Compound  Space group  Theory  R2SCAN gap without the coupling [eV]
Zn3La4O9  #14  ML-r²SCAN  3.2
C10H18O7  #4  ML-r²SCAN  5.4
Nb2AlBiO8  #2  ML-r²SCAN  3.1
CsK2SrBr5  Immm  ML-r²SCAN  4.7
Mg2SrBa3Se2O12  #160  ML-r²SCAN  1.9
Ca2CdFrBr6  #148  ML-r²SCAN  1.5
GaCs5P4Se12  #84  ML-r²SCAN  2.0
AlMnHO4  #15  ML-r²SCAN  1.5
SiSn3Mo4P8S4  #156  ML-r²SCAN  0.5
CsKS  #166  ML-r²SCAN  2.8
In2PbTe4  #66  ML-r²SCAN  1.3
Hg2Cd3TiSe7  #71  ML-r²SCAN  0.5
BaAgP  #187  ML-r²SCAN  0.3
RbLiPbS2  C2/m  ML-r²SCAN  2.1
Ag2In2KGe3Br11  #61  ML-r²SCAN  2.2
Na2AlO4H4Cl  #129  ML-r²SCAN  5.4
SnZn2GeAs4  #82  ML-r²SCAN  0.5
C4H14Br4N2Cd  #2  ML-r²SCAN  3.9
Ca3NbAs3O  P4/n  ML-r²SCAN  1.1
K3Ca5GeI6N3Cl18  P312  ML-r²SCAN  2.2
SnZnO3  #148  ML-r²SCAN  2.2
KSO3Cl  #164  ML-r²SCAN  5.1
Zn3SnCl8  I4/mmm  ML-r²SCAN  3.9
CuCdMg2Sr2F12  #163  ML-r²SCAN  1.9